# ML estimates for known or invented materials

ML-r²SCAN+rVV10 run on BaNiBi3 (#31) finished: wavelength (dip in reflectance) = 476 nm
ML-r2SCAN run on BaMgMn15GaW3 (#189) finished: colour CIELAB (L*) = 78.3
ML-r²SCAN+rVV10 run on K2Na2IBr3 (#9) finished: electron mass (along c) = 0.36 m_e
ML-HSE06 run on NaSmIn5BiS11 (#13) finished: birefringence = 0.143
ML-r2SCAN run on ErFeIn2 (#2) (remark: 4f moments left out) finished: magnetisation = 0.078 T
ML-r2SCAN run on SrZn2Sb2 (#139) finished: resistivity times mean free path = 49.3 ×10⁻¹⁶ Ω m²
ML-r²SCAN+rVV10 shifted to the HSE06 gap run on Ba7UP3I9 (#60) finished: refractive index at 589 nm = 2.24
ML-r²SCAN+rVV10 run on CeLuO2 (P-4n2) finished: density = 8.59 g/cm³
ML-r2SCAN run on GaVMn2 (#26) finished: spin polarisation of current = 56 %
ML-r²SCAN with spin–orbit coupling run on MgCdGa4TeS7 (#14) finished: valence spin splitting = 0.01 meV
ML-r2SCAN run on Ta2ReCAu2 (P4mm) finished: lead of parallel spins over the best other order = 0 meV per magnetic atom
ML-r²SCAN+rVV10 shifted to the HSE06 gap run on Hg3TiS2F6 (#2) finished: Abbe number = 19.6
ML-r²SCAN+U run on Na2CuMnF8 (#65) finished: largest spin moment within a sphere = 2.68 μB
ML-r2SCAN run on AgHSO4 (#14) finished: volume = 12.0 Å³/atom
ML-r2SCAN run on BaAlSb2 (R3m) finished: interband ε2 (0.5 eV) = 5.9
ML-r²SCAN+rVV10 run on SrTiO3(100) covered by CuSe2(010) finished: shortest distance across = 2.86 Å
ML-r2SCAN run on TlZnCl3 (#3) finished: r2SCAN gap without the coupling = 4.35 eV
ML-r2SCAN run on Ga9Ir2Os2PtAu4 (#166) finished: sunlight absorbed by an opaque piece = 39.8 %
ML-r2SCAN run on Co30Pt2Rh3Au5 (#187) finished: Debye temperature = 360 K
ML-r²SCAN+rVV10 run on Hf2In (#139) finished: net moment = 0.000 μB/atom
ML-r2SCAN run on Li7YTa2GeO12 (#5), at 300 K finished: frequency below which heat is carried (90%) = 165 cm-1
ML-r²SCAN+rVV10 and HSE06 run on CsCuCl3 (P6122) finished: largest longitudinal d = 0.2 pC/N
ML-r²SCAN with spin–orbit coupling run on LiW2O4Br5 (#2) finished: conduction spin splitting = 0.0 meV
ML-r2SCAN run on CaCo4Sb6 (#121) finished: density = 7.64 g/cm³